Estimates, from a fitted model

For each compound: ML-estimated highest optical phonon frequency [cm⁻¹]; ML-estimated bulk modulus B [GPa]; ML-estimated formation enthalpy [eV/atom]; ML-estimated average volume per atom [Å³]
ScSbO<sub>4</sub>: 802 201 -2.65 11.5
TeMnO<sub>4</sub>: 785 123 -1.54 12.2
Hg5In2O8: 640 92 -0.91 15.0
cubic AlH<sub>2</sub> [#225]: 1764 29.7 0.02 10.6
Sr<sub>2</sub>C<sub>3</sub>: 1769 59 -0.17 19.2
Mg<sub>0.87</sub>Ca<sub>0.13</sub>S: 349 72 -1.82 18.5
CrVTeO<sub>7</sub>: 933 87 -1.87 12.3
CrKP<sub>2</sub>S<sub>6</sub>: 619 21.1 -0.75 23
Bi<sub>12</sub>CaO<sub>19</sub>: 643 62 -1.37 16.3
cubic MgNi<sub>2</sub>SO<sub>6</sub> [#225]: 1117 106 -1.81 10.6
Rb1.6K0.4P3: 516 18.3 -0.53 31
BaTiGe<sub>3</sub>O<sub>9</sub>: 940 101 -2.46 14.1
As<sub>2</sub>Cs<sub>3</sub>O<sub>4</sub>: 803 19.6 -1.70 25
Mg<sub>3</sub>Ba<sub>4</sub>: 166 14.6 -0.08 44
PtK<sub>2</sub>N<sub>2</sub>: 1042 38.2 -0.20 20
Hf0.0097Zr0.9704Ti0.04Si0.9709P0.0073O4: 1015 224 -3.49 10.9